Properties predicted by machine learning for real and hypothetical materials:

hexagonal Br9 Cd1 Rb3 Ti1 [P6_322] by ML-DD-r2SCANH with spin-orbit coupling → predicted energy gap 3.79 eV
SiCu2SbS4 [Pmc21] by ML-r2SCAN+D4 → formation energy from the elements -0.43 eV per atom